# Surrogate-model predictions (not first-principles results)

When monoclinic CsRbMgH₄ (P2₁) is calculated with ML-r²SCAN, the highest LO phonon frequency at Γ is 1295 cm^-1.
When trigonal RbLiUCl₆ (P3̄1c) is calculated with ML-r2SCAN+U, the highest LO phonon frequency at Γ is 328 cm^-1.
We ran ML-r²SCAN on monazite TbPO₄ and found that its highest LO phonon frequency at Γ is 1191 cm^-1.
We ran ML-r²SCAN on LiPO2 (I-42d) and found that its highest LO phonon frequency at Γ is 1042 cm^-1.
When hexagonal SrBi₂HfO₆ (P6₃) is calculated with ML-r²SCAN, the highest LO phonon frequency at Γ is 673 cm^-1.
We ran ML-r²SCAN on monoclinic GaCoVO₅ (P2₁/c) and found that its highest LO phonon frequency at Γ is 926 cm^-1.
When Ag2CrCl4 (P21/c) is calculated with ML-r2SCAN+U, the highest LO phonon frequency at Γ is 314 cm^-1.
When tetragonal BaRa₂Ca₂F₁₀ (I4/mmm) is calculated with ML-r²SCAN, the highest LO phonon frequency at Γ is 409 cm^-1.
When monoclinic CuMnF₄ (P2₁/c) is calculated with ML-r²SCAN, the highest LO phonon frequency at Γ is 562 cm^-1.
We ran ML-r²SCAN on Rb2MgH4 (I4/mmm) and found that its highest LO phonon frequency at Γ is 1150 cm^-1.
When CsYCdS3 (Cmcm) is calculated with ML-r2SCAN+rVV10, the highest LO phonon frequency at Γ is 327 cm^-1.
We ran ML-r²SCAN on tetragonal YIn(AsO₄)₂ (I4̄m2) and found that its highest LO phonon frequency at Γ is 947 cm^-1.